# Estimates from a network trained on simulations for possibly hypothetical materials

| formula | space group | method | h⁺ polaron eff. mass [m_0] |
|---|---|---|---|
| LuScCdO4 | Cm | ML-r2SCAN | 5.5 |
| TiPb4SeO12 | P42/mnm | ML-r2SCAN | 2.99 |
| K6Rb4Tl5Ga5Sn20 | P-1 | ML-r2SCAN | 0.56 |
| triclinic AsBiCa2Zn | P-1, No. 2 | ML-r2SCAN+rVV10 and r2SCAN | 0.225 |